Estimates, from a fitted model

# ML-estimated enthalpy of formation [eV/atom]; ML-estimated Debye temperature [K]; ML-estimated highest zone-centre phonon frequency [wavenumbers]; ML-estimated Young's modulus E [GPa]
Er7Si2Ru2Pt2 | -0.88 236 323 120
Sr3P2 | -1.20 264 237 54
ErAsO4 | -2.72 440 899 160
I3Nb | -0.63 135 251 31.1
OCl | -0.15 151 908 10.8
Gd2Cl3As | -2.22 225 258 55
CoNiTe6I2O19 | -1.10 282 840 78
NaTe | -0.80 170 191 21.9
Si0.97Ag0.03 | 0.00 528 511 124
Zn0.79Cd0.21Se | -0.83 248 227 67
dysprosium trihydride (DyH3) | -0.63 428 1501 133
SiO2.97Sb0.03 | -2.12 399 1250 49.5
Mg2Os3 | 0.04 319 358 221
V3P | -0.70 546 448 292
CeAlNi4 | -0.52 371 362 168
CsGa4BrO9 | -1.66 349 882 86
SiGeSe3 | -0.44 184 504 31.6
CuAlNb | -0.32 423 383 217
Ca2NiSO6 | -2.42 488 1108 121
strontium scandate (SrSc2O4) | -3.73 582 670 208
Si3(YO3)4 | -3.67 545 1004 173
La5P3 (P63/mcm) | -1.34 247 256 89
PH4ClO4 | -1.42 319 3367 27.1
Cs3Hg2Cl7 | -1.57 113 300 14.0
NaGa3H2CO8 | -1.87 449 2409 98
Ti0.1Sn0.9O2 | -2.09 562 798 258
lithium tetrafluoroaluminate (LiAlF4) (P21/c) | -3.73 599 692 114
Ca2ReO4 | -2.67 447 746 161
Sr2AsF | -2.37 278 245 67
Li2TiSe3 | -1.33 259 356 58
CO4S | -1.15 270 1719 22.6
PdP (Pnma) | -0.49 301 421 135